formula, symmetry, case, theory, E_vac − E_VBM [eV]
thallium indium selenide, R-3m, (0001) surface plane, ML-r²SCAN+rVV10, 4.14